Predictions of a model fitted to DFT for possibly hypothetical materials

At the ML-r²SCAN+rVV10 level, Ba6La6Sn5Te7S3 in P222 shows a reflectance at the dip of 26.5 %.

At the ML-r2SCAN level, Li2HgGeTe4 in I-42m (at 300 K) shows an isochoric heat capacity Cv of 1.24 MJ/(m³ K).

At the ML-r2SCAN level, Sc<sub>3</sub>Rh<sub>2</sub>Ga in P4/mmm, tetragonal shows a reflectance at the dip of 37.3 %.

According to ML-r2SCAN, Er<sub>3</sub>CuSnS<sub>7</sub> in P6<sub>3</sub>, hexagonal has an effective longitudinal optical phonon frequency of 31.1 meV.